Neither calculated nor measured, every value below is a machine-learned model's estimate of what the named method would find. Some random noise has been added.

As for an interface between ZrRh3 and Ge(110) containing Be at a site normally held by Ge (remark: an idealized interface), the best-site segregation energy (interface minus semiconductor interior) with ML-estimated r2SCAN comes out at -1.0 eV.
In the ML-estimated r2SCAN description of Ni2Si (Co2Si type) on SiGe(001) with interstitial Ti at the interface (remark: an idealized interface), the dopant segregation energy is -2.20 eV.
When the Bi-on-Si substitution where ScGe meets Si(001) (remark: an idealized interface) is treated with ML-estimated r2SCAN, the segregation energy (final minus initial energy as the dopant leaves the semiconductor interior for the best interface site) is -1.5 eV.
When the VCoSi (relaxed from COD 8102916)/Si(111) heterointerface hosting Au at an interstitial site (remark: an idealized interface) is treated with ML-estimated r2SCAN, the segregation energy (energy change on moving the dopant from inside the semiconductor to its most stable interface site) is about -1.8 eV.
